{"formula": "LiGaTe2", "sg": "I-42d", "xc": "ML-DFT-r2SCAN", "phonon free energy Fph(200 K) [meV atom⁻¹]": 0.0}
{"formula": "MgIn₃SnP₅", "sg": "C222₁, #20", "xc": "ML-DFT-r2SCAN", "highest electromechanical coupling constant K² (thickness mode) [%]": 0.03}
{"formula": "Th₈Ni₃Se₄S₁₂", "sg": "P2₁, #4", "xc": "ML-r²SCAN+rVV10", "phonon band centre [cm-1]": 176}
{"formula": "Ge₃Ir₂Se₃", "sg": "R3̄, #148", "xc": "ML-DFT-r2SCAN", "energy offset between the first and second valence bands [eV]": 0.877}
{"formula": "Ni₈Mn₂Te", "sg": "Cmmm, #65", "xc": "ML-DFT-r2SCAN", "modulus of the electron spin polarization P(EF) [%]": 31.0}
{"formula": "gallium(010) deposited on Sn-terminated zirconium tin carbide (0001)", "xc": "ML-r²SCAN+rVV10", "remark": "this method failed a lab check", "Young contact angle θY [degrees]": 66}
{"formula": "LaTlBr₄", "sg": "R3̄m, #166", "xc": "ML-r²SCAN+rVV10", "basal-plane hole effective mass [m_0]": 1.25}
{"formula": "NdOCl", "sg": "P4/nmm, #129", "case": "V_Nd, in the growth regime where the defect forms most readily", "xc": "ML-r²SCAN with HSE06 band edges", "remark": "further charges may be stable", "defect formation energy ΔHD,q (q = 0, EF = EV) [eV]": 5.50}